These calculated values have been blurred a little, so none is exact.

With approximate r2SCAN, the segregation energy from bulk Si0.5Ge0.5 for Na (interstitial) at the boundary between the Si0.5Ge0.5 layer and the underlying Ge(001) (impurity sheet density 0.78×10¹⁴ cm⁻²) (remark: the alloy is an ordered stand-in) is -0.02 eV.
The approximate r2SCAN dopant segregation energy (interface minus Si bulk) for a substitutional Be impurity (Ge or Si site) at the Ge-on-Si(110) interface (impurity sheet density 0.8×10¹⁴ cm⁻²) is -1.26 eV.
For the segregation energy from bulk Si0.75Ge0.25 for Cl as an interstitial at the interface of Si on Si0.75Ge0.25(001) (1.66×10¹⁴ per cm²) (remark: the alloy is an ordered stand-in), the approximate r2SCAN value is about -0.1 eV.
Applied to H as an interstitial at the interface of Al0.25Ga0.75As on GaAs(001) (1.56×10¹⁴ per cm²), approximate HSE06 gives the segregation energy from bulk GaAs as about -0.06 eV.
At the approximate r2SCAN level, the segregation energy from bulk Al0.25Ga0.75N for interfacial N-site Bi in the Al0.25Ga0.75N/GaN(0001) heterostructure (impurity sheet density 0.95×10¹⁴ cm⁻²) is about -0.41 eV.
If you need the dopant segregation energy (interface minus Si bulk) for interstitial F at the Ge/Si(110) interface (impurity sheet density 0.8×10¹⁴ cm⁻²), approximate r2SCAN gives -0.03 eV.
Approximate r2SCAN dopant segregation energy (interface minus Ge bulk) for Na (interstitial) at the boundary between the Si0.5Ge0.5 layer and the underlying Ge(001) (impurity sheet density 1.55×10¹⁴ cm⁻²) (remark: the alloy is an ordered stand-in): about 0.0 eV.
The approximate HSE06 data give the segregation energy from bulk GaSb for interfacial Sb-site N in the InAs/GaSb(001) heterostructure (impurity sheet density 1.33×10¹⁴ cm⁻²) as -0.3 eV.
Approximate r2SCAN puts the segregation energy from bulk Si0.5Ge0.5 for As in place of Ge or Si at the interface of Si0.5Ge0.5 on Si(001) (1.69×10¹⁴ per cm²) (remark: the alloy is an ordered stand-in) at -0.1 eV.
